This document contains no calculations or measurements, only machine-learned estimates of what each named method would give. Some random noise has been added.

System: the C_i defect located at the Ge (111)/Pt boundary (remark: an idealized interface); functional: estimated r2SCAN; segregation energy (energy change on moving the dopant from inside the semiconductor to its most stable interface site): about -1.82 eV.
Estimated r2SCAN | HfTiO<sub>4</sub> on Si (001) with scandium at an interstitial site at the interface (remark: an idealized interface; a learned potential made the glass) | segregation energy (energy change on moving the dopant from inside the semiconductor to its most stable interface site) | -2.8 eV
Checked the estimated r2SCAN bulk-to-interface segregation energy for a single tin atom replacing Si at the interface of Lu<sub>5</sub>Si<sub>3</sub> on Si (001) (remark: an idealized interface) and got about -0.2 eV.
In the estimated r2SCAN description of sulfur on the Si sublattice where Pd meets Si (111) (remark: an idealized interface), the best-site segregation energy (interface minus semiconductor interior) is -1.49 eV.
For reference, the estimated r2SCAN solute segregation energy (energy with the dopant at its preferred interface site less that with it in the semiconductor) for interstitial manganese at the plane of contact between Rh and SiGe (001) (remark: an idealized interface) is -2.1 eV.
The estimated r2SCAN data give the segregation energy (minimum dopant energy over interface sites minus its energy within the semiconductor) for nitrogen on a host lattice site at the HfRh/Si (111) interface (remark: an idealized interface) as -2.2 eV.
With the estimated r2SCAN functional, the best-site segregation energy for indium occupying one Si site at the Si (001) face beneath a layer of WGe<sub>2</sub> (MoSi2 type) (remark: an idealized interface) works out to about -0.91 eV.
In estimated r2SCAN, the segregation energy (dopant energy at the best interface site minus that inside the semiconductor) associated with interstitial chromium located at the Si (110)/MoN (rock salt) boundary (remark: an idealized interface) is about -1.3 eV.
For reference, the estimated r2SCAN segregation energy (final minus initial energy as the dopant leaves the semiconductor interior for the best interface site) for an interstitial hydrogen atom at the SiGe (001) face beneath a layer of Hf (remark: an idealized interface) is -1.6 eV.
This section concerns an interstitial zirconium atom at the Zr<sub>2</sub>Si (relaxed from COD 2310931)/SiGe (001) interface (remark: an idealized interface), whose dopant segregation energy (positive if the dopant prefers the semiconductor interior to every interface site) in estimated r2SCAN is -2.25 eV.
Q: What is the estimated r2SCAN minimum segregation energy (interface minus semiconductor interior, at the most favourable site) for YC<sub>2</sub> on Si (110) with germanium on a host lattice site at the interface (remark: an idealized interface)? A: -0.1 eV.
Evaluating the energy of segregation (dopant at the optimal interface site minus dopant in the semiconductor) for substitutional sulfur located at the Si (110)/RuO<sub>2</sub> boundary (remark: an idealized interface) with estimated r2SCAN gives -2.6 eV.
Estimated r2SCAN segregation energy per atom (most stable interface position minus a position inside the semiconductor) for bismuth occupying one Si site at the interface between Tm (hcp) and SiGe (001) (remark: an idealized interface): about -1.4 eV.
For the iron interstitial at the junction of Pt<sub>2</sub>Sn<sub>3</sub> and Si (111) (remark: an idealized interface), the segregation energy per atom (most stable interface position minus a position inside the semiconductor) expected from estimated r2SCAN is about -1.14 eV.
Within the estimated r2SCAN approximation, the best-site segregation energy for the TiAl<sub>3</sub>/Si (111) heterointerface hosting boron on a host lattice site (remark: an idealized interface) takes the value -0.64 eV.
